A fitted model's guesses for known or invented materials (not simulated directly)

We ran ML-DFT (r2SCAN) on Mn2AsS3 in Pm and found that its shear modulus is 34.8 GPa.
We ran ML-r²SCAN+rVV10 on amorphous Si58Nb36Sr6 oxynitride with 19% N (remark: a learned potential made the glass) and found that its density is 3.46 g/cm³.
We ran ML-DFT (r2SCAN) on RbNiO2 in P-1 and found that its shear modulus is 17.2 GPa.
We ran ML-DFT (r2SCAN) on Ta4Nb4V3P3N2 in I4/mmm and found that its phonon-limited resistivity at 300 K is 41.9 μΩ cm.
When K2Ba2Si5C2N10 in P-1 is calculated with ML-hybrid DFT (HSE06), the electronic permittivity is 3.54.
When NiIrSi in F-43m is calculated with ML-DFT (r2SCAN), the bulk modulus is 245 GPa.
When amorphous Ga25B70O5 (at.%, ρ = 2.451 g/cm³) is calculated with ML-r²SCAN+rVV10 (remark: a learned potential made the glass), the Young's modulus is 237 GPa.
When the (20-1) surface of Ag2GeO2F4 in C2/m (from the bulk band edges) is calculated with ML-hybrid DFT (HSE06), the ionization energy is 8.74 eV.
We ran ML-DFT (r2SCAN) on Rh2Sn on InP(001) and found that its interface energy is 0.28 J/m².
We ran ML-hybrid DFT (HSE06) on K9Rb2LiV2P4O21 in P1 and found that its electronic permittivity is 2.37.
We ran ML-hybrid DFT (HSE06) on ordered Y3PTe0.5S1.5 in C2/m and found that its estimated band gap is 0.00 eV.
When a neutral N vacancy defect in MgTi4GaN2 in P-6m2 (μ_N at the N-rich limit) is calculated with ML-DFT (r2SCAN), the defect formation energy is 4.59 eV.
We ran ML-r²SCAN+rVV10 on the molybdenum–terbium anti-site defect pair in TbCrMo5S8 in P1 (charge: 0) and found that its energy to exchange two nearby atoms is 3.08 eV.
We ran ML-r²SCAN+rVV10 on ordered ZnSn0.5Si0.5P2 in I-4 and found that its mean lattice thermal conductivity with one isotope of each element at 300 K by the Boltzmann equation in r2SCAN is 29.3 W/(m K).
We ran ML-r²SCAN, quasi-harmonic to first order on W2CoB2 in Immm and found that its mean linear thermal expansion at 300 K by r2SCAN is 5.4 10⁻⁶/K.
We ran ML-DFT (r2SCAN) on Na3GaO3 in P21/c and found that its shear modulus is 28.3 GPa.